{"formula": "Bi2CoO6Ti", "sg": "P21/c, No. 14", "xc": "ML-HSE06", "optical dielectric constant": 6.44}
{"formula": "CaAl3GeN5", "sg": "P21", "xc": "ML-r2SCAN", "optical dielectric constant": 4.56}
{"formula": "Ba3Ga2O9Sc2", "sg": "Pca21, No. 29", "xc": "ML-HSE06", "optical dielectric constant": 3.59}
{"formula": "BaMn2O8V2", "sg": "I41/acd, No. 142", "xc": "ML-r²SCAN+U and HSE06", "optical dielectric constant": 4.14}
{"formula": "Be2MgO15Se6", "sg": "Ama2, No. 40", "xc": "ML-r2SCAN", "optical dielectric constant": 3.32}
{"formula": "HfSe3Sr", "sg": "Pnma, No. 62", "xc": "ML-r2SCAN", "r2SCAN high-frequency relative permittivity": 8.3}
{"formula": "Mg2SeTe", "sg": "P3m1, No. 156", "xc": "ML-r2SCAN", "r2SCAN high-frequency relative permittivity": 4.65}
{"formula": "F18In6Na3RuSe2", "sg": "P-1, No. 2", "xc": "ML-HSE06", "optical dielectric constant": 2.98}
{"formula": "Cu6Hf2La3O46Y21", "sg": "I212121, No. 24", "xc": "ML-HSE06, on the structure from r²SCAN", "ε∞ (HSE06)": 3.84}
{"formula": "BaGa(BO3)F2", "sg": "P63/m", "xc": "ML-r2SCAN", "optical dielectric constant": 2.80}
{"formula": "SnSr3Te4", "sg": "Pm-3m, No. 221", "xc": "ML-r2SCAN", "optical dielectric constant": 11.0}
{"formula": "Bi3O23Sr6Ta3V2", "sg": "Cm, No. 8", "xc": "ML-HSE06", "optical dielectric constant": 4.07}
{"formula": "LiB3N", "sg": "P-3m1", "xc": "ML-HSE06", "optical dielectric constant": 5.17}
{"formula": "Sb(N3)3", "sg": "P-1", "xc": "ML-r2SCAN", "optical dielectric constant": 3.84}
{"formula": "Ba2GeNpS4Te", "sg": "P21/c, No. 14", "xc": "ML-r2SCAN", "optical dielectric constant": 7.08}
{"formula": "Co7F48MnZn8", "sg": "P-1, No. 2", "xc": "ML-HSE06", "optical dielectric constant": 2.92}